Neural-network predictions for real and hypothetical materials:

Calculations on amorphous Ge0.29Te0.14Se0.57 with ML-DFT-r2SCAN (remark: a learned potential made the glass) yield a static dielectric constant of 9.9.
With ML-DFT-r2SCAN, we obtain for amorphous Zr0.79Pb0.21O1.79 (remark: a learned potential made the glass) a static dielectric constant of 24.0.
With ML-DFT-r2SCAN, we obtain for amorphous Ti0.51La0.38Al0.11O1.755 (remark: a learned potential made the glass) a static dielectric constant of 23.4.
Calculations on amorphous Sn0.77Hf0.14Ga0.09O1.96 with ML-DFT-r2SCAN (remark: a learned potential made the glass) yield a static dielectric constant of 15.0.